# Approximate values from a learned model for possibly hypothetical materials (not first-principles results)

ML-r2SCAN meta-GGA run on RbTi2O4 (space group #2) finished: polaronic binding energy of a hole = 282 meV
ML-r2SCAN+rVV10 and r2SCAN run on BaAgScTe3 (space group #11) finished: polaronic binding energy of a hole = 21.2 meV
ML-r2SCAN+rVV10 and r2SCAN run on CsSiTiS2 (space group #54) finished: polaronic binding energy of a hole = 59 meV
ML-r2SCAN+rVV10 and r2SCAN run on Sr5Sb4 (space group #64) finished: polaronic binding energy of a hole = 18.1 meV
ML-r2SCAN+rVV10 and r2SCAN run on SbO2 (space group #143) finished: polaronic binding energy of a hole = 244 meV
ML-r2SCAN meta-GGA run on Tl6Si2Ge4O21 (space group #227) finished: polaronic binding energy of a hole = 233 meV
ML-r2SCAN meta-GGA run on Sc4In3GaS12 (space group #142) finished: polaronic binding energy of a hole = 73 meV
ML-r2SCAN+rVV10 and r2SCAN run on Tb3O4F (space group #12) finished: polaronic binding energy of a hole = 293 meV